* TlCoCl3 in P-3m1: ML-r²SCAN+U+rVV10 predicted band gap 3.0 eV
* CdCu$_2$InSe$_3$Si in C2/c: ML-DD-RSH-CAM with spin-orbit coupling predicted band gap 1.1 eV
* Tb6Ta5Si2C in Pmm2, neutral Tb vacancy, Tb-rich: ML-r²SCAN defect formation energy 2.6 eV
* a-TiO$_2$-Nb$_2$O$_5$ (molar ratio 81.7:18.3): ML-r²SCAN+rVV10 (remark: a learned potential made the glass) Young's modulus 104 GPa
* AlGaSb (Al content 50%)/In$_{0.0625}$Al$_{0.4375}$Ga$_{0.5}$Sb heterostructure, (001) orientation, at the in-plane lattice constant of InP: ML-HSE06 + spin-orbit coupling (remark: this method failed a lab check) hole barrier from the first layer into the second -0.1 eV
* Sr4Ag2In5 in P2/m: ML-r²SCAN energy of formation -0.4 eV/atom
* MgPdZr in P63/mmc, (0001) surface: ML-r²SCAN surface energy 1.3 J/m2
* β-AlGaO$_3$/β-(Al$_{0.75}$Ga$_{0.25}$)$_2$O$_3$ heterostructure, (−201) orientation, at the in-plane lattice constant of β-Al$_2$O$_3$: an ML model of a dielectric-dependent hybrid + spin-orbit coupling (remark: this method failed a lab check) hole barrier from the first layer into the second 0.2 eV